# Output of a DFT surrogate for known or invented materials (not first-principles results)

compound & theory & remark & result \\
\hline
As$_{2}$Se$_{3}$ (010) grown on B$_{6}$O (10$\bar{1}$1) & ML-r2SCAN+rVV10 with HSE06 band edges & - & valence band offset E$_{v}$(As$_{2}$Se$_{3}$) − E$_{v}$(B$_{6}$O) 0.5 eV \\
InNbO$_{4}$ (010) grown on ThCl$_{4}$ (101) & ML-r2SCAN+rVV10 with HSE06 band edges & - & valence band offset E$_{v}$(InNbO$_{4}$) − E$_{v}$(ThCl$_{4}$) -0.1 eV \\
R-3 BaSnF6(01-12) on I4/mmm CaO2(001), fit 2 & ML-r2SCAN+rVV10 with HSE06 band edges & - & valence band offset E$_{v}$(BaSnF$_{6}$) − E$_{v}$(CaO$_{2}$) -4.4 eV \\
Fm-3m Mg2Ge(110) on P21/c ZrO2(11-1) & ML-r2SCAN+rVV10 with HSE06 band edges & - & valence band offset E$_{v}$(Mg$_{2}$Ge) − E$_{v}$(ZrO$_{2}$) 4.3 eV \\
Fm-3m RbH(100) on P-3m1 Ba5Ta4O15(0001) & ML-r2SCAN+rVV10 with HSE06 band edges & - & valence band offset E$_{v}$(RbH) − E$_{v}$(Ba$_{5}$Ta$_{4}$O$_{15}$) 1.9 eV \\
Sb$_{2}$Se$_{3}$ (100) grown on Cu$_{2}$O (110) & ML-r2SCAN+rVV10 with HSE06 band edges & - & valence band offset E$_{v}$(Sb$_{2}$Se$_{3}$) − E$_{v}$(Cu$_{2}$O) -0.5 eV \\
ZrGeO$_{4}$ (112) grown on CuInS$_{2}$ (101) & ML-r2SCAN+rVV10 with HSE06 band edges & - & valence band offset E$_{v}$(ZrGeO$_{4}$) − E$_{v}$(CuInS$_{2}$) -3.0 eV \\
IrP$_{3}$ (110) grown on MgGeAs$_{2}$ (110) & ML-r2SCAN+rVV10 with HSE06 band edges & - & valence band offset E$_{v}$(IrP$_{3}$) − E$_{v}$(MgGeAs$_{2}$) 1.2 eV \\
Ba$_{2}$ZnBi$_{2}$ (010) grown on Sr$_{3}$Sn$_{2}$O$_{7}$ (100) & ML-r2SCAN+rVV10 with HSE06 band edges & - & valence band offset E$_{v}$(Ba$_{2}$ZnBi$_{2}$) − E$_{v}$(Sr$_{3}$Sn$_{2}$O$_{7}$) 3.8 eV \\
NaMgAs (001) grown on BaSnO$_{3}$ (100) & ML-r2SCAN+rVV10 with HSE06 band edges & - & valence band offset E$_{v}$(NaMgAs) − E$_{v}$(BaSnO$_{3}$) 2.4 eV \\
Pca21 PtGeSe(010) on Fm-3m Mg2Si(110), fit 2 & ML-r2SCAN+rVV10 with HSE06 band edges & - & valence band offset E$_{v}$(PtGeSe) − E$_{v}$(Mg$_{2}$Si) -0.3 eV \\
I-42d ZnSiAs2(110) on Imma Zn2SnO4(100) [spinel (110)] & ML-r2SCAN+rVV10 with HSE06 band edges & - & valence band offset E$_{v}$(ZnSiAs$_{2}$) − E$_{v}$(Zn$_{2}$SnO$_{4}$) 2.2 eV \\
MoO$_{3}$ (100) grown on CsPbCl$_{3}$ (100) & ML-r2SCAN+rVV10 with HSE06 band edges & - & valence band offset E$_{v}$(MoO$_{3}$) − E$_{v}$(CsPbCl$_{3}$) -3.4 eV \\
SrHfO$_{3}$ (010) grown on Ba$_{2}$MgWO$_{6}$ (100) & ML-r2SCAN+rVV10 with HSE06 band edges & - & valence band offset E$_{v}$(SrHfO$_{3}$) − E$_{v}$(Ba$_{2}$MgWO$_{6}$) 0.2 eV \\
RbSmS$_{2}$ (11$\bar{2}$0) grown on tetragonal PbTiO$_{3}$ (100) & ML-r2SCAN+rVV10 with HSE06 band edges & 4f levels left out & valence band offset E$_{v}$(RbSmS$_{2}$) − E$_{v}$(PbTiO$_{3}$) 0.7 eV \\
Pmc21 InGaN2(100) [wurtzite (11-20)] on F-43m InP(111)A, fit 2 & ML-r2SCAN+rVV10 with HSE06 band edges & - & valence band offset E$_{v}$(InGaN$_{2}$) − E$_{v}$(InP) -0.5 eV \\